{"formula": "hexagonal BN(0001)/Fe2O3(0001) interface", "xc": "ML-r²SCAN+rVV10", "remark": "this method failed a lab check", "work of separation W_sep [J m⁻²]": 0.49}
{"formula": "SmSF(001)/CdF2(111) interface", "xc": "ML-r²SCAN+rVV10", "remark": "this method failed a lab check", "work of separation W_sep [J m⁻²]": 1.10}
{"formula": "monoclinic Al2O3(100)/orthorhombic CsPbBr3(010) interface", "xc": "ML-r²SCAN+rVV10", "remark": "this method failed a lab check", "work of separation W_sep [J m⁻²]": 0.41}
{"formula": "P63/mmc GaSe(0001) on R-3m RbLaS2(0001)", "xc": "ML-r²SCAN+rVV10", "remark": "this method failed a lab check", "work of separation W_sep [J m⁻²]": 0.16}
{"formula": "Sr3SnO(110)/GaSe(0001) (P63/mmc) interface", "xc": "ML-r²SCAN+rVV10", "remark": "this method failed a lab check", "work of separation W_sep [J m⁻²]": 0.54}
{"formula": "TeO2(100)/InP(110) interface", "xc": "ML-r²SCAN+rVV10", "remark": "this method failed a lab check", "work of separation W_sep [J m⁻²]": 0.61}
{"formula": "BaO(100)/Bi2S3(100) interface", "xc": "ML-r²SCAN+rVV10", "remark": "this method failed a lab check", "work of separation W_sep [J m⁻²]": 0.40}
{"formula": "Ni3Si(110)/LiF(100) interface", "xc": "ML-r²SCAN+rVV10", "remark": "this method failed a lab check", "work of separation W_sep [J m⁻²]": 0.71}
{"formula": "BaMg2Sb2(0001)/MgO(100) interface", "xc": "ML-r²SCAN+rVV10", "remark": "this method failed a lab check", "work of separation W_sep [J m⁻²]": 0.64}
{"formula": "PbBrF(001)/SiSe2(110) interface", "xc": "ML-r²SCAN+rVV10", "remark": "this method failed a lab check", "work of separation W_sep [J m⁻²]": 0.15}
{"formula": "P63/mmc Mo2GaC(0001) on P-3m1 La2O2Se(01-11)", "xc": "ML-r²SCAN+rVV10", "remark": "this method failed a lab check", "work of separation W_sep [J m⁻²]": 1.77}
{"formula": "HfO2(011) (Pbca)/BP(110) interface", "xc": "ML-r²SCAN+rVV10", "remark": "this method failed a lab check", "work of separation W_sep [J m⁻²]": 1.49}
{"formula": "rhombohedral BaTiO3(11-20)/FeCo(110) interface", "xc": "ML-r²SCAN+rVV10", "remark": "this method failed a lab check", "work of separation W_sep [J m⁻²]": 1.78}
{"formula": "Zn(0001)/Pt3Te4(0001) interface", "xc": "ML-r²SCAN+rVV10", "remark": "this method failed a lab check", "work of separation W_sep [J m⁻²]": 0.71}
{"formula": "C2/c Lu2SiO5(11-1) on Pnma TcP3(100)", "xc": "ML-r²SCAN+rVV10", "remark": "this method failed a lab check", "work of separation W_sep [J m⁻²]": 0.99}
{"formula": "GaP(100)/Ca2PI(10-11) interface", "xc": "ML-r²SCAN+rVV10", "remark": "this method failed a lab check", "work of separation W_sep [J m⁻²]": 0.79}
{"formula": "R32 Ni3S2(01-12) on P63/mmc InSe(0001)", "xc": "ML-r²SCAN+rVV10", "remark": "this method failed a lab check", "work of separation W_sep [J m⁻²]": 0.44}
{"formula": "VH2(111)/Ru(0001) interface", "xc": "ML-r²SCAN+rVV10", "remark": "this method failed a lab check", "work of separation W_sep [J m⁻²]": 3.86}
{"formula": "F-43m BAs(100) on Fm-3m KI(110)", "xc": "ML-r²SCAN+rVV10", "remark": "this method failed a lab check", "work of separation W_sep [J m⁻²]": 0.32}
{"formula": "LaCu2(10-11)/BP(111)B interface, coincidence cell 2", "xc": "ML-r²SCAN+rVV10", "remark": "this method failed a lab check", "work of separation W_sep [J m⁻²]": 2.84}
{"formula": "Fm-3m BaTe(100) on Fd-3m Si(100)", "xc": "ML-r²SCAN+rVV10", "remark": "this method failed a lab check", "work of separation W_sep [J m⁻²]": 0.80}
{"formula": "WSi2(001)/As2Se3(010) interface", "xc": "ML-r²SCAN+rVV10", "remark": "this method failed a lab check", "work of separation W_sep [J m⁻²]": 1.08}
{"formula": "ScNi2(110)/Zr3GeO8(101) interface", "xc": "ML-r²SCAN+rVV10", "remark": "this method failed a lab check", "work of separation W_sep [J m⁻²]": 2.82}
{"formula": "NiAl(111)/hexagonal YSi2(10-11) interface", "xc": "ML-r²SCAN+rVV10", "remark": "this method failed a lab check", "work of separation W_sep [J m⁻²]": 3.01}
{"formula": "Au(111)/Nb(100) interface", "xc": "ML-r²SCAN+rVV10", "remark": "this method failed a lab check", "work of separation W_sep [J m⁻²]": 3.71}
{"formula": "Mo2N(001)/ScAl3N4(010) [wurtzite (11-20)] interface", "xc": "ML-r²SCAN+rVV10", "remark": "this method failed a lab check", "work of separation W_sep [J m⁻²]": 2.64}
{"formula": "Ru2B3(10-12)/Bi4Si3O12(110) interface", "xc": "ML-r²SCAN+rVV10", "remark": "this method failed a lab check", "work of separation W_sep [J m⁻²]": 1.62}
{"formula": "CuScS2(11-20)/Rb2O(100) interface", "xc": "ML-r²SCAN+rVV10", "remark": "this method failed a lab check", "work of separation W_sep [J m⁻²]": 0.48}
{"formula": "R-3m MoB2(10-11) on Pbca PdSe2(001)", "xc": "ML-r²SCAN+rVV10", "remark": "this method failed a lab check", "work of separation W_sep [J m⁻²]": 1.88}
{"formula": "P42/mnm MgF2(101) on P4/nmm PbClF(001), fit 2", "xc": "ML-r²SCAN+rVV10", "remark": "this method failed a lab check", "work of separation W_sep [J m⁻²]": 0.34}
{"formula": "WB(001)/LaMg(100) interface, coincidence cell 2", "xc": "ML-r²SCAN+rVV10", "remark": "this method failed a lab check", "work of separation W_sep [J m⁻²]": 2.77}
{"formula": "NaF(100)/Ba2TiO4(001) interface, coincidence cell 2", "xc": "ML-r²SCAN+rVV10", "remark": "this method failed a lab check", "work of separation W_sep [J m⁻²]": 0.40}